Predictions of a model fitted to DFT for real and hypothetical materials.

At the ML-r²SCAN level, Ir1 Mn1 Pt8 Te11 (21-30) [P-6m2, #187] shows a WF of 4.81 eV.
At the ML-HSE06 level, non-crystalline SiO₂-TiO₂ (molar ratio 96:4) (remark: a learned potential made the glass) shows an estimated band gap (tail states included) of 5.76 eV.
At the ML-r²SCAN+rVV10 with HSE06 band edges level, Ni(111) on BN(110) (zinc blende structure) shows a ΦBn of 3.10 eV.
According to ML-HSE06, the point defect Eu_Ba in barium calcium tungstate [I4/m, #87] (remark: further charges may be stable) has an E(+/0) - E_VBM of 2.59 eV.